ML estimates for known or invented materials (not first-principles results):

| crystal | functional | remark | result |
|---|---|---|---|
| interface of Si0.21875Ge0.78125 with Zn0.3125Cd0.625Mg0.0625S grown on Si0.375Ge0.625(001) | ML-HSE06 + spin-orbit coupling | this method failed a lab check | conduction band offset (Zn0.3125Cd0.625Mg0.0625S relative to Si0.21875Ge0.78125) -0.4 eV |
| interface of In0.1875Ga0.8125Sb with InAs0.3125P0.6875 grown on InAs(001) | ML-HSE06 + spin-orbit coupling | this method failed a lab check | conduction band offset (InAs0.3125P0.6875 relative to In0.1875Ga0.8125Sb) -0.5 eV |
| interface of InAs0.375P0.625 with Al0.25Ga0.75As grown on GaP0.5Sb0.5(001) | ML-HSE06 + spin-orbit coupling | this method failed a lab check | conduction band offset (Al0.25Ga0.75As relative to InAs0.375P0.625) 0.4 eV |
| interface of In0.25Al0.75As with In0.375Ga0.625As0.75Sb0.25 grown on Si(110) | ML-HSE06 + spin-orbit coupling | this method failed a lab check | conduction band offset (In0.375Ga0.625As0.75Sb0.25 relative to In0.25Al0.75As) -0.1 eV |